ML-r²SCAN with HSE06 band edges predicts that CuSe2 on GaN(0001) (remark: this method failed a lab check) has a Schottky barrier height for electrons of 0.5 eV. ML-DFT (r2SCAN) predicts that KNaPdF6 in P21 (remark: without LO-TO splitting) has a highest-frequency Γ mode without LO–TO splitting of 602 1/cm.